Estimated by a model fitted to DFT

* cubic YZn(100)/hexagonal Tm(10-10) junction: ML-r2SCAN+rVV10 interfacial work of separation 2.56 J/m²
* cubic Co2MnSi(110)/monoclinic Bi2In4S9(100) junction: ML-r2SCAN+rVV10 (remark: this method failed a lab check: work of separation) interfacial work of separation 1.19 J/m²
* body-centered tetragonal In(101)/orthorhombic ScGe(111) junction: ML-r2SCAN+rVV10 interfacial work of separation 1.24 J/m²
* zinc-blende BeTe(110)/hexagonal WS2(0001) junction: ML-r2SCAN+rVV10 interfacial work of separation 0.21 J/m²
* NaCl(110)/Al(001) interface: ML-r2SCAN+rVV10 (remark: this method failed a lab check: a work of adhesion's change between two substrates) interfacial work of separation 0.33 J/m²
* Pm-3m SrTl(100) on I-4 ZnGa2Te4(100): ML-r2SCAN+rVV10 (remark: this method failed a lab check: work of separation) interfacial work of separation 1.35 J/m²
* tetragonal V8N(100)/orthorhombic Rh2O3(001) junction: ML-r2SCAN+rVV10 (remark: this method failed a lab check: work of separation) interfacial work of separation 5.73 J/m²
* face-centered cubic Ni(110)/monoclinic BiSe2(100) junction: ML-r2SCAN+rVV10 (remark: this method failed a lab check: work of separation) interfacial work of separation 2.72 J/m²
* cubic Nb3Pt(111)/monoclinic AlNbO4(001) junction: ML-r2SCAN+rVV10 (remark: this method failed a lab check: work of separation) interfacial work of separation 1.54 J/m²
* LaPO4(010)/Ba(110) interface: ML-r2SCAN+rVV10 (remark: this method failed a lab check: a work of adhesion's change between two substrates) interfacial work of separation 0.65 J/m²
* cubic Cs2GeF6(111)/perovskite YScO3(110) junction: ML-r2SCAN+rVV10 interfacial work of separation 0.53 J/m²
* cubic SrMg(100)/tetragonal ThOS(001) junction: ML-r2SCAN+rVV10 (remark: this method failed a lab check: work of separation) interfacial work of separation 1.02 J/m²
* tetragonal AgIn5Se8(001)/tetragonal BiOF(001) junction: ML-r2SCAN+rVV10 interfacial work of separation 0.28 J/m²
* tetragonal SrGa4(112)/orthorhombic TaNi3(010) junction: ML-r2SCAN+rVV10 interfacial work of separation 3.58 J/m²
* P63/mmc Os(10-10) on Pbam Ca2SnO4(010): ML-r2SCAN+rVV10 (remark: this method failed a lab check: work of separation) interfacial work of separation 2.17 J/m²
* Pm-3m Fe4N(100) on R-3m SnSb2Te4(0001): ML-r2SCAN+rVV10 (remark: this method failed a lab check: work of separation) interfacial work of separation 1.88 J/m²
* Ta-terminated TaB2(0001)/Ba(110) interface: ML-r2SCAN+rVV10 (remark: this method has passed no lab check, and failed one on pairs that react) interfacial work of separation 1.75 J/m²
* hexagonal CdS(10-10)/triclinic HfZrO4(110) [baddeleyite (110)] junction: ML-r2SCAN+rVV10 interfacial work of separation 1.04 J/m²
* β-W(110)/cubic Mo3Si(110) junction: ML-r2SCAN+rVV10 interfacial work of separation 7.2 J/m²
* B-terminated HfB2(0001)/La(001) interface: ML-r2SCAN+rVV10 (remark: this method has passed no lab check, and failed one on pairs that react) interfacial work of separation 4.41 J/m²
* cubic CoSi(110)/tetragonal Zr5Te4(100) junction: ML-r2SCAN+rVV10 interfacial work of separation 1.45 J/m²
* Pm-3m FeRh(100) on R-3m KDyS2(10-14): ML-r2SCAN+rVV10 (remark: this method failed a lab check: work of separation) interfacial work of separation 1.82 J/m²
* WC-type MoP(10-11)/tetragonal Ir3Si(001) junction: ML-r2SCAN+rVV10 interfacial work of separation 4.56 J/m²
* tetragonal AgInS2(110)/cubic Rb2O(110) junction: ML-r2SCAN+rVV10 interfacial work of separation 1.16 J/m²
* scheelite-type CaZnF4(001)/monoclinic BiVO4(010) junction: ML-r2SCAN+rVV10 interfacial work of separation 1.3 J/m²
* I41/amd CaCrO4(100) on Pmn21 Ag3PS4(010): ML-r2SCAN+rVV10 interfacial work of separation 0.56 J/m²
* β-Mo2N(001)/fcc Au(110) junction: ML-r2SCAN+rVV10 interfacial work of separation 2.82 J/m²
* Pm-3m LaZn(111) on R-3c Al2O3(01-12): ML-r2SCAN+rVV10 (remark: this method failed a lab check: work of separation) interfacial work of separation 1.32 J/m²
* P-4m2 Ga2AsP(100) [zincblende (110)] on F-43m InSb(100): ML-r2SCAN+rVV10 interfacial work of separation 0.65 J/m²
* orthorhombic GeS(100)/tetragonal SnO2(101) junction: ML-r2SCAN+rVV10 interfacial work of separation 0.68 J/m²
* monoclinic NbSe3(001)/hexagonal PtSn(10-11) junction: ML-r2SCAN+rVV10 interfacial work of separation 1.19 J/m²
* monoclinic YTaO4(010)/cubic BAs(110) junction: ML-r2SCAN+rVV10 interfacial work of separation 0.94 J/m²